Machine-learning estimates, not calculations

With ML-estimated r2SCAN+rVV10, we obtain for Sr<sub>2</sub>TiO<sub>4</sub>(001) deposited on Cu<sub>2</sub>S(100) a W<sub>sep</sub> of 0.55 J/m².